- HfPd<sub>2</sub>Rh<sub>3</sub> (space group #12): ML-r2SCAN meta-GGA resistivity at 300 K 29.1 μΩ cm